ML-HSE06 + SOC predicts that the InGaAs (In content 6.25%)–InGaP (In content 37.5%) heterointerface on a (110) InP substrate (remark: this method failed a lab check) has a conduction band step from In0.0625Ga0.9375As to In0.375Ga0.625P of 0.3 eV.

ML-HSE06 + SOC gives the Al0.3125Ga0.6875As0.625Sb0.375–InAsP (P content 93.75%) heterointerface on a (001) GaP0.3125Sb0.6875 substrate (remark: this method failed a lab check) a conduction band step from Al0.3125Ga0.6875As0.625Sb0.375 to InAs0.0625P0.9375 of -0.4 eV.

ML-HSE06 + SOC predicts that the InGaAs (In content 68.75%)–AlGaSb (Al content 68.75%) heterointerface on a (001) GaSb substrate (remark: this method failed a lab check) has a conduction band step from In0.6875Ga0.3125As to Al0.6875Ga0.3125Sb of 1.4 eV.

ML-HSE06 + SOC predicts that MgS0.5Se0.4375Te0.0625/MgSe0.375Te0.625 on GaAs(001) (remark: this method failed a lab check) has a conduction band step from MgS0.5Se0.4375Te0.0625 to MgSe0.375Te0.625 of 0.0 eV.

ML-HSE06 + SOC predicts that the In0.4375Ga0.5625As0.875P0.125–indium phosphide heterointerface on a (001) GaAs substrate (remark: this method failed a lab check) has a conduction band step from In0.4375Ga0.5625As0.875P0.125 to InP of 0.1 eV.

ML-HSE06 + SOC gives the In0.5625Al0.4375As0.4375P0.5625–InAlAs (In content 50%) heterointerface on a (110) InP substrate (remark: this method failed a lab check) a conduction band step from In0.5625Al0.4375As0.4375P0.5625 to In0.5Al0.5As of -0.1 eV.

ML-HSE06 + SOC predicts that the Si0.71875Ge0.25Sn0.03125–germanium heterointerface on a (001) Si0.5Ge0.5 substrate (remark: this method failed a lab check) has a conduction band step from Si0.71875Ge0.25Sn0.03125 to Ge of 0.4 eV.

ML-HSE06 + SOC gives the aluminum antimonide–In0.1875Al0.1875Ga0.625As0.125Sb0.875 heterointerface on a (001) GaSb substrate (remark: this method failed a lab check) a conduction band step from AlSb to In0.1875Al0.1875Ga0.625As0.125Sb0.875 of -0.5 eV.

ML-HSE06 + SOC gives In0.1875Al0.8125As/ZnS0.0625Se0.9375 on Ge(001) (remark: this method failed a lab check) a conduction band step from In0.1875Al0.8125As to ZnS0.0625Se0.9375 of -0.2 eV.

ML-HSE06 + SOC gives the Si0.59375Ge0.28125Sn0.125–germanium heterointerface on a (001) Si substrate (remark: this method failed a lab check) a conduction band step from Si0.59375Ge0.28125Sn0.125 to Ge of 0.3 eV.

ML-HSE06 + SOC gives the InAsP (P content 56.25%)–InGaAs (In content 68.75%) heterointerface on a (001) In0.375Al0.625As substrate (remark: this method failed a lab check) a conduction band step from InAs0.4375P0.5625 to In0.6875Ga0.3125As of -0.2 eV.

ML-HSE06 + SOC predicts that Si/Si0.8125Ge0.125Sn0.0625 on Si0.8125Ge0.1875(001) (remark: this method failed a lab check) has a conduction band step from Si to Si0.8125Ge0.125Sn0.0625 of 0.1 eV.

ML-HSE06 + SOC gives the In0.875Al0.125As0.75Sb0.25–AlGaSb (Al content 37.5%) heterointerface on a (001) AlSb substrate (remark: this method failed a lab check) a conduction band step from In0.875Al0.125As0.75Sb0.25 to Al0.375Ga0.625Sb of 1.0 eV.

ML-HSE06 + SOC predicts that the InAlP (In content 68.75%)–Hg0.1875Zn0.4375Mg0.375S0.0625Se0.5Te0.4375 heterointerface on a (110) Zn0.6875Cd0.3125Te substrate (remark: this method failed a lab check) has a conduction band step from In0.6875Al0.3125P to Hg0.1875Zn0.4375Mg0.375S0.0625Se0.5Te0.4375 of 0.2 eV.

ML-HSE06 + SOC gives the AlGaAs (Al content 12.5%)–AlInAs (Al content 43.75%) heterointerface on a (110) Al0.1875Ga0.8125P substrate (remark: this method failed a lab check) a conduction band step from Al0.125Ga0.875As to Al0.4375In0.5625As of -0.4 eV.

ML-HSE06 + SOC gives the CdSSe (Se content 31.25%)–AlAsSb (Sb content 50%) heterointerface on a (001) InAs substrate (remark: this method failed a lab check) a conduction band step from CdS0.6875Se0.3125 to AlAs0.5Sb0.5 of 0.9 eV.

ML-HSE06 + SOC gives the In0.5625Al0.1875Ga0.25As0.9375P0.0625–indium arsenide heterointerface on a (001) InP substrate (remark: this method failed a lab check) a conduction band step from In0.5625Al0.1875Ga0.25As0.9375P0.0625 to InAs of -0.4 eV.

ML-HSE06 + SOC gives Ge/GaP0.625Sb0.375 on GaAs(001) (remark: this method failed a lab check) a conduction band step from Ge to GaP0.625Sb0.375 of 0.3 eV.

ML-HSE06 + SOC predicts that the cadmium selenide–InAlP (In content 62.5%) heterointerface on a (001) InAs substrate (remark: this method failed a lab check) has a conduction band step from CdSe to In0.625Al0.375P of 0.7 eV.

ML-HSE06 + SOC gives the HgMgS (Hg content 31.25%)–InAlP (In content 62.5%) heterointerface on a (001) InP substrate (remark: this method failed a lab check) a conduction band step from Hg0.3125Mg0.6875S to In0.625Al0.375P of 0.5 eV.

ML-HSE06 + SOC gives the InAsSb (Sb content 37.5%)–GaAsSb (Sb content 87.5%) heterointerface on a (001) AlAs0.375Sb0.625 substrate (remark: this method failed a lab check) a conduction band step from InAs0.625Sb0.375 to GaAs0.125Sb0.875 of 0.7 eV.

ML-HSE06 + SOC gives the SiGe (Ge content 93.75%)–SiGe (Ge content 31.25%) heterointerface on a (110) Si substrate (remark: this method failed a lab check) a conduction band step from Si0.0625Ge0.9375 to Si0.6875Ge0.3125 of -0.1 eV.

ML-HSE06 + SOC predicts that the GaAsP (P content 56.25%)–GaAsP (P content 25%) heterointerface on a (001) GaAs substrate (remark: this method failed a lab check) has a conduction band step from GaAs0.4375P0.5625 to GaAs0.75P0.25 of -0.1 eV.

ML-HSE06 + SOC predicts that the germanium–Zn0.1875Mg0.8125S0.875Se0.125 heterointerface on a (110) Ge substrate (remark: this method failed a lab check) has a conduction band step from Ge to Zn0.1875Mg0.8125S0.875Se0.125 of 0.4 eV.